# Approximate values from a learned model for known or invented materials

[ML-r²SCAN+rVV10] Sb2ScY3 in P-4m2: formation energy = -0.98 eV/atom
[ML-r²SCAN+rVV10 with HSE06 band edges] P-3m1 MgBr2 (0001)/I-42d ZnCN2 (110) heterojunction: valence offset (film less substrate) = -0.65 eV